Estimates for ideal, clean interfaces

Task: estimate the estimated r2SCAN+rVV10 result for a film of Ta3B2 (111) [P4/mbm] on SrPd5 (10-10) [P6/mmm].
Answer: work of separation W_sep 5.03 J/m2